Machine-learning estimates, not calculations

Within estimated r²SCAN+rVV10, the tetragonal W₅Si₃ (100)/tetragonal MgTa₂O₆ (100) interface (remark: this method failed a lab check: work of separation) is found to have a work of separation of 1.5 J m-2.

Within estimated r²SCAN+rVV10, an Ag (111) coating on β-silicon nitride-type Si₃N₄ (0001) (remark: this method failed its lab check) is found to have a work of separation of 1 J m-2.

Pm-3m TbHg(110) on Pnma MoO3(100) was studied in estimated r²SCAN+rVV10 (remark: this method failed a lab check: work of separation), where its work of separation equals 3.2 J m-2.

the hexagonal CuScO₂ (101̄0)/trigonal SrMg₂As₂ (0001) interface was studied in estimated r²SCAN+rVV10, where its work of separation equals 1 J m-2.

P-6m2 ZrTe(10-10) on I41md NbAs(001) was studied in estimated r²SCAN+rVV10, where its work of separation equals 2.2 J m-2.

Within estimated r²SCAN+rVV10, the hexagonal Ho (0001)/hexagonal CaAgAs (0001) interface (remark: this method failed a lab check: work of separation) is found to have a work of separation of 1.9 J m-2.

the cubic LaZn (111)/tetragonal IrO₂ (101) interface was studied in estimated r²SCAN+rVV10, where its work of separation equals 4.4 J m-2.

Within estimated r²SCAN+rVV10, the rhombohedral HgIn (011̄2)/rhombohedral NaNO₃ (101̄1) interface (remark: this method failed a lab check: work of separation) is found to have a work of separation of 0.3 J m-2.